Properties predicted by machine learning for known or invented materials:

amorphous Ge-S-Te-As (26 at.% S, 22 at.% Te and 14 at.% As, balance Ge) was studied in ML-r2SCAN with HSE06's shift (remark: a learned potential made the glass; this method failed a lab check), where its estimated optical gap E_opt from Tauc extrapolation equals 0.73 eV.
Within ML-r2SCAN meta-GGA, tetragonal Y2HoCu3O6 (yttrium holmium copper oxide) (P4/mmm, no. 123) is found to have an electron effective mass m* of 0.72 m_e.
Within ML-r2SCAN+rVV10, monolayer PdSe2 on IrTe2 is found to have a W_ad (unrelaxed) of 0.33 J/m^2.
Within ML-r2SCAN meta-GGA, monoclinic Sc-Zn-Al compound Sc4Zn2Al5 (P2/m, no. 10) is found to have an ω_p of 3.88 eV.